Output of a DFT surrogate (not simulated directly).

TlCaMo2O8 [C2/c, No. 15] by ML-r2SCAN → ZPE 64.6 meV/atom